# Surrogate-model predictions for real and hypothetical materials

formula & functional & remark & εs \\
\hline
a-Ta0.59Ge0.22B0.15Hf0.04O2.22 & ML-r²SCAN & a learned potential made the glass & 13 \\